formula, symmetry, case, method, remark, result
amorphous As37Ge17Te46, -, -, ML-r2SCAN meta-GGA, a learned potential made the glass, ε(0) 20.8
SmSF, P4/nmm, "(100) surface plane, from the bulk band edges", ML-HSE06 hybrid DFT, 4f levels left out, valence band maximum below the vacuum level 6.12 eV
AgSi2As3, Cc, "neutral Ag vacancy, Ag-rich", ML-r2SCAN meta-GGA, -, energy of formation 0.33 eV
YPd3(100)/Sr2TiO4(001) stack, -, -, ML-r²SCAN+rVV10 with HSE06 band edges, this method failed a lab check, Schottky barrier to the conduction band 0.18 eV
NbNiGa5, P4/mmm, (112) surface, ML-RPBE, -, H adsorption energy (RPBE) -0.06 eV
thallium oxyfluoride, Fddd, "V_{F}^0 defect, F-rich regime", ML-r2SCAN meta-GGA, -, energy of formation 2.38 eV
Pb3SnCu4, Pm-3m, "lead–tin anti-site defect pair, charge: 0", ML-r²SCAN+rVV10, -, ΔE for site exchange of a nearby atom pair -0.05 eV
"interface of Mg0.5Hg0.5Te with MgS0.125Se0.4375Te0.4375, pseudomorphic on InAs0.3125P0.6875(110)", -, -, ML-HSE06 + spin-orbit coupling, this method failed a lab check, ΔEc (MgS0.125Se0.4375Te0.4375 relative to Hg0.5Mg0.5Te) 0.80 eV
a-Fe0.67Ta0.07B0.26, -, -, ML-r2SCAN meta-GGA, a learned potential made the glass, energy of formation -0.01 eV atom⁻¹
Tl14Mn2O9, P-3, "(10-10) surface, from the bulk band edges", ML-r²SCAN+U, -, valence band maximum below the vacuum level 4.13 eV
monolayer MoTe2 on PtTe2, -, -, ML-r²SCAN+rVV10 with HSE06 band edges, this method failed a lab check, Schottky barrier to the conduction band 0.62 eV
Y2PtGe6, Cmce, (001) surface, ML-r2SCAN meta-GGA, -, γ_surf 1.20 J/m^2
Ca2Mg(BO3)2, P212121, (001) surface, ML-r2SCAN meta-GGA, -, valence band maximum below the vacuum level 5.56 eV
CuAl2Ge2, I4/mmm, -, ML-r2SCAN meta-GGA, -, mean linear CTE at 300 K 14.6 ×10⁻⁶ K⁻¹
BaSrPtZn, R3m, -, ML-r2SCAN meta-GGA, -, formation enthalpy -0.61 eV atom⁻¹
amorphous Sn77B10Si7Zr6 oxynitride with 59% N, -, -, ML-r²SCAN+rVV10, a learned potential made the glass, mass density 5.84 g/cm^3
Mn2CoRh, I-4m2, -, ML-r2SCAN meta-GGA, -, bulk modulus B0 147 GPa
MgRhS4, P2_1/c, (001) surface plane, ML-r2SCAN meta-GGA, -, γ_surf 0.49 J/m^2
Zr2Ag2Ga, C2/m, -, ML-r2SCAN meta-GGA, -, bulk modulus B0 112 GPa
CaMgC, Pnma, at 300 K, ML-r2SCAN meta-GGA, -, phonon thermal conductivity of the isotopically pure crystal 8.2 W m-1 K-1
AlCr3CuAuS7, C2, As_{S} defect, ML-r²SCAN+rVV10 with HSE06 band edges, further charges may be stable, acceptor ionization energy (0/-) 0.48 eV
Al5In6, C2/m, (120) surface plane, ML-r2SCAN meta-GGA, -, work function Φ 4.01 eV
bilayer CrPS4, -, -, ML-r²SCAN+rVV10, this method failed a lab check, work of adhesion (Wad) 0.254 J/m^2
K4NaLiGa2As4, P3, -, ML-HSE06 hybrid DFT, -, predicted E_gap 1.37 eV